{"formula": "Ni3Be/SiO2", "xc": "ML-DFT-r2SCAN", "remark": "a learned potential made the glass; this method failed a lab check", "effective work function [eV]": 4.40}